| Crystal | Symmetry | System | Theory | Remark | Result |
|---|---|---|---|---|---|
| InCoS2 | R-3m | - | ML-r²SCAN+rVV10 | - | rms Fermi velocity 3.70 ×10⁵ m/s |
| Ca5Bi3F | I4/mcm, tetragonal | temp. 300 K | ML-r²SCAN+rVV10 | - | median free path (heat carriers) 16.2 nm |
| Sr7V14In7MoO45 | P212121 | - | ML-r²SCAN+U | - | elastic constant (C33) 255 GPa |
| Sr3ScAu3 | Cmcm, orthorhombic | - | ML-DFT-r2SCAN | - | sunlight absorbed by an opaque piece 37.7 % |
| CaNi2(AsO4)2 | R-3, rhombohedral | - | ML-r²SCAN+U | - | volume 11.6 Å³ per atom |
| Ga5Au2Al2 | P-1, triclinic | - | ML-DFT-r2SCAN | - | density 8.07 g/cm³ |
| HoMg3 | Fm-3m, cubic | - | ML-DFT-r2SCAN | - | reflectance (633 nm) 58.9 % |
| Mg7As3N2 | Cmmm, orthorhombic | - | ML-r²SCAN+rVV10 | - | resistivity times mean free path along best axis 21.4 ×10⁻¹⁶ Ω m² |
| Cu2CaSiS4 | I-42m | - | ML-r²SCAN shifted to the HSE06 gap | - | refractive index at 589 nm (along c) 2.50 |
| SrNb6In2 | C2/m, monoclinic | - | ML-DFT-r2SCAN | - | absorption of a small sphere in water (400 to 700 nm) 12.9 μm²/μm³ |
| BiAgS2 | Pnma, orthorhombic | - | ML-DFT-HSE06 | - | predicted least direct gap 1.90 eV |
| NaIr5Se8 | C2/m, monoclinic | - | ML-DFT-r2SCAN | - | longitudinal sound speed 3.59 km/s |
| Y2Pt2Ti | I4/mmm, tetragonal | - | ML-DFT-r2SCAN | - | unscreened plasma energy of free electrons 3.20 eV |
| HfSiON glass (20.3 at.% Hf, 20.3 at.% Si, 15.4 at.% O and 43.9 at.% N) | - | - | ML-r²SCAN+rVV10 | a learned potential made the glass | mean coordination of the cations 4.89 |
| CdHgTe2 | C2/m | - | ML-r²SCAN + SOC | - | r2SCAN gap with the coupling 0.61 eV |
| Sr2Ir3AuGa4 | P-4m2, tetragonal | - | ML-DFT-r2SCAN | - | states at Fermi level 0.447 per eV per atom |